| Compound | Theory | Remark | Mass density (ρ) [g/cm3] |
|---|---|---|---|
| amorphous Mo79P21 oxide | ML-r2SCAN+rVV10 | a learned potential made the glass | 4.20 |
| amorphous C72Fe17Ta11 | ML-r²SCAN | a learned potential made the glass | 7.26 |
| melt-quenched amorphous Ge12S47Se32Te9 | ML-r2SCAN+rVV10 | a learned potential made the glass | 3.41 |
| a-Co67B17Fe8Zr8 | ML-r²SCAN | a learned potential made the glass | 8.11 |
| melt-quenched amorphous Ge53Te15Se32 | ML-r2SCAN+rVV10 | a learned potential made the glass | 5.05 |
| melt-quenched amorphous 68.4ZrO2–25Y2O3–6.6Lu2O3 (mol%) | ML-r2SCAN+rVV10 | a learned potential made the glass | 5.74 |
| amorphous W45Fe32P12N11 | ML-r²SCAN | a learned potential made the glass | 13.38 |
| melt-quenched amorphous 82B2O3-12Al2O3-6In2O3 (mol%) | ML-r2SCAN+rVV10 | a learned potential made the glass | 2.30 |
| melt-quenched amorphous 61Al2O3–39Ta2O5 (mol%) | ML-r2SCAN+rVV10 | a learned potential made the glass | 5.55 |
| melt-quenched amorphous 45.9Ta2O5–18Ga2O3–18ZrO2–18GeO2 (mol%) | ML-r2SCAN+rVV10 | a learned potential made the glass | 6.56 |
| amorphous Ge52In37Te11 oxide | ML-r2SCAN+rVV10 | a learned potential made the glass | 5.36 |
| melt-quenched amorphous 54.1SiO2–10.5B2O3–18.8TiO2–16.6SrO (mol%) | ML-r2SCAN+rVV10 | a learned potential made the glass | 2.83 |
| melt-quenched amorphous As11Ag17Se72 | ML-r2SCAN+rVV10 | a learned potential made the glass | 5.29 |
| amorphous B45Ge28Lu27 oxide | ML-r2SCAN+rVV10 | a learned potential made the glass | 4.89 |
| a-Ca68Fe10Nb10Hf12 | ML-r²SCAN | a learned potential made the glass | 2.87 |
| amorphous Zr68Al32 oxynitride with 14% N | ML-r2SCAN+rVV10 | a learned potential made the glass | 4.92 |
| amorphous Ge49In27S21Te3 | ML-r2SCAN+rVV10 | a learned potential made the glass | 5.27 |
| melt-quenched amorphous 35.7Sc2O3–43.4TiO2–16.8SiO2–4.2La2O3 (mol%) | ML-r2SCAN+rVV10 | a learned potential made the glass | 3.88 |
| amorphous Si66Ta28B6 oxide | ML-r2SCAN+rVV10 | a learned potential made the glass | 3.75 |
| melt-quenched amorphous Zr0.43Al0.42Si0.15O1.258N0.355 | ML-r2SCAN+rVV10 | a learned potential made the glass | 4.23 |
| amorphous La89Nb11 oxide | ML-r2SCAN+rVV10 | a learned potential made the glass | 6.11 |
| a-Co77Ti12Nb5Ta6 | ML-r²SCAN | a learned potential made the glass | 9.08 |
| amorphous N62B29C9 | ML-r²SCAN | a learned potential made the glass | 2.99 |
| melt-quenched amorphous 66.3ZrO2–23.2TiO2–10.5Bi2O3 (mol%) | ML-r2SCAN+rVV10 | a learned potential made the glass | 5.92 |
| melt-quenched amorphous Si0.72Al0.2Zr0.08O1.629N0.181 | ML-r2SCAN+rVV10 | a learned potential made the glass | 2.67 |
| melt-quenched amorphous Ge45Sb29Se16Te10 | ML-r2SCAN+rVV10 | a learned potential made the glass | 5.48 |
| melt-quenched amorphous Si0.7La0.23Ca0.07O1.253N0.374 | ML-r2SCAN+rVV10 | a learned potential made the glass | 3.70 |
| amorphous Si68Al26B6 oxynitride with 50% N | ML-r2SCAN+rVV10 | a learned potential made the glass | 2.81 |
| melt-quenched amorphous 74.7TiO2–20HfO2–5.3Nb2O5 (mol%) | ML-r2SCAN+rVV10 | a learned potential made the glass | 5.15 |
| melt-quenched amorphous 40.5Ga2O3–28.8In2O3–10.8Al2O3–19.8SnO2 (mol%) | ML-r2SCAN+rVV10 | a learned potential made the glass | 5.78 |
| melt-quenched amorphous Ge43Se31Te26 | ML-r2SCAN+rVV10 | a learned potential made the glass | 5.01 |
| melt-quenched amorphous 37.9Al2O3–37.2HfO2–24.8ZrO2 (mol%) | ML-r2SCAN+rVV10 | a learned potential made the glass | 5.68 |